tetragonal B$_{2}$Ga$_{4}$Mg$_{2}$Zn (space group P4mm, tetragonal) was studied in ML-r2SCAN, where its vibrational free energy (600 K) equals -120 meV/atom.
monoclinic AuGaO$_{5}$Si (space group P2$_{1}$/m, monoclinic) was studied in ML-r2SCAN, where its vibrational free energy (600 K) equals -21 meV/atom.
orthorhombic CdNa$_{2}$O$_{14}$P$_{4}$Zn$_{2}$ (space group Pmma, orthorhombic) was studied in ML-r2SCAN, where its vibrational free energy (600 K) equals -23 meV/atom.
Within ML-r2SCAN+U, orthorhombic LuNbO$_{4}$ (space group Cmmm, orthorhombic) is found to have a vibrational free energy (600 K) of -55 meV/atom.
monoclinic Co$_{2}$S$_{8}$ScY$_{3}$ (space group C2/m, monoclinic) was studied in ML-r2SCAN, where its vibrational free energy (600 K) equals -127 meV/atom.
monoclinic AlH$_{2}$I$_{3}$S (space group P2$_{1}$, monoclinic) was studied in ML-r2SCAN+rVV10, where its vibrational free energy (600 K) equals -118 meV/atom.
Ti2SiCO10 (space group P1) was studied in ML-r2SCAN+U+rVV10, where its vibrational free energy (600 K) equals -9 meV/atom.
orthorhombic CuO$_{2}$Zn (space group Cmcm, orthorhombic) was studied in ML-r2SCAN, where its vibrational free energy (600 K) equals -69 meV/atom.
Within ML-r2SCAN, hexagonal BeCuHgSe$_{3}$ (space group P6$_{3}$/mmc, hexagonal) is found to have a vibrational free energy (600 K) of -182 meV/atom.
Within ML-r2SCAN+rVV10, Ba4SrMg6P6Au2 (space group P-6m2) is found to have a vibrational free energy (600 K) of -163 meV/atom.
orthorhombic Br$_{9}$K$_{2}$Na$_{2}$NpTe (space group I2$_{1}$2$_{1}$2$_{1}$, orthorhombic) was studied in ML-r2SCAN+U+rVV10, where its vibrational free energy (600 K) equals -250 meV/atom.
Within ML-r2SCAN, NiO2 (space group P-3m1) is found to have a vibrational free energy (600 K) of 15 meV/atom.
Be4S3Se (space group P-4m2) was studied in ML-r2SCAN, where its vibrational free energy (600 K) equals -27 meV/atom.
Within ML-r2SCAN, orthorhombic ordered Sr$_{0.5}$Ca$_{0.5}$Mg$_{5}$As$_{4}$ (space group Fdd2, orthorhombic) is found to have a vibrational free energy (600 K) of -143 meV/atom.
Within ML-r2SCAN, rhombohedral F$_{2}$La$_{2}$OSe (space group R$\bar{3}$m, rhombohedral) is found to have a vibrational free energy (600 K) of -127 meV/atom.
orthorhombic BBrCa$_{2}$N$_{2}$ (space group Pnma, orthorhombic) was studied in ML-r2SCAN, where its vibrational free energy (600 K) equals -63 meV/atom.
Within ML-r2SCAN, tetragonal BC$_{4}$Ti$_{2}$U$_{3}$ (space group P4/mmm, tetragonal) is found to have a vibrational free energy (600 K) of -67 meV/atom.
Within ML-r2SCAN, cubic AlPd$_{2}$Sc (space group Fm$\bar{3}$m, cubic) is found to have a vibrational free energy (600 K) of -172 meV/atom.
Within ML-r2SCAN, MgTa2S4 (space group Imm2) is found to have a vibrational free energy (600 K) of -95 meV/atom.
Within ML-r2SCAN+U, RbCr(WO4)2 (space group P-3) is found to have a vibrational free energy (600 K) of -65 meV/atom.
Sc2Pd3Cu2 (space group C2/m) was studied in ML-r2SCAN, where its vibrational free energy (600 K) equals -168 meV/atom.
Within ML-r2SCAN, PtMg (space group Pm-3m) is found to have a vibrational free energy (600 K) of -157 meV/atom.
Within ML-r2SCAN+rVV10, Sc(NH3)I3 (space group P-1) is found to have a vibrational free energy (600 K) of -33 meV/atom.
monoclinic Po$_{5}$Rb$_{2}$ (space group C2/m, monoclinic) was studied in ML-r2SCAN+rVV10, where its vibrational free energy (600 K) equals -307 meV/atom.